Task: estimate the ML-r2SCAN+rVV10 result for a K6Na9Tl2Sb3Te15(110) slab (space group P2_1/c).
Answer: ionization energy 4.3 eV

Task: estimate the ML-r2SCAN+rVV10 result for the CaZn2P2 (10-11)/IrP3 (100) interface (remark: this method failed a lab check).
Answer: separation work 1.0 J/m²

Task: estimate the ML-r2SCAN on a learned potential's paths result for Y vacancy migration in YGaO3 (space group Pnma) (ion charge: 3, path: the easiest).
Answer: migration barrier 3.5 eV

Q: What does ML-r2SCAN+rVV10 give for the YGe (010)/InTe (111) interface (remark: this method failed a lab check)?
A: The separation work is 1.6 J/m².

Task: estimate the ML-r²SCAN result for Zr4RuRh3 (space group P4/mmm).
Answer: formation energy -0.8 eV/atom

Task: estimate the ML-HSE06 result for the (0001) surface of SrSb2O6 (space group P-31m) (from the bulk band edges).
Answer: ionization energy 6.0 eV

Q: What does ML-HSE06+SOC give for the GaSb/Al0.75Ga0.25As0.0625Sb0.9375 heterojunction, strained to InP0.6875Sb0.3125 (001) (remark: this method failed a lab check)?
A: The conduction band lineup (Al0.75Ga0.25As0.0625Sb0.9375 measured from GaSb) is 0.4 eV.

Task: estimate the ML-r²SCAN result for Si2INO2F10 (space group Pma2).
Answer: clamped-ion dielectric permittivity ε(∞) 2.1